* amorphous Al80La15Ta5 oxide: ML-r²SCAN (remark: a learned potential made the glass) formation energy per atom -3.23 eV per atom
* HoBaC2 (Amm2), neutral Ba vacancy, Ba-rich: ML-r²SCAN formation energy E_f 1.56 eV
* ThO2 (110)/Ge (100) heterointerface, lattice match 2: ML-r2SCAN+rVV10 with HSE06 band edges valence band offset E_v(ThO2) − E_v(Ge) -4.01 eV
* Si–Si0.75Ge0.25 heterointerface, strained to Ge (001): ML-HSE06+SOC (remark: this method failed a lab check) valence band offset E_v(Si) − E_v(Si0.75Ge0.25) -0.12 eV